Estimates, from a fitted model

Columns: ML-estimated fundamental band gap [electronvolts]; ML-estimated atomic volume [Å³ per atom]
K3La3Na4Se10Sn, 2.33 29.7
IrLa2MnO6, 0.54 12.71
Sr8.007Ge2.043In7.799Cr0.15S24, 2.73 25.0
In0.85Al0.15Te, 0.64 31.1
Ge0.8Sn0.2S, 1.45 21.7
Ba1.2Sr0.8Si3O8, 6.64 14.80
Sr4Ti5Si3.8Se0.2O22, 3.52 12.19
AsN3Sc2, 2.17 12.53